Estimates for ideal, clean interfaces

[ML-r2SCAN+rVV10] B13C2(01-15) on top of CaSe(100) (remark: this method failed a lab check: work of separation): work of separation = 0.72 J/m²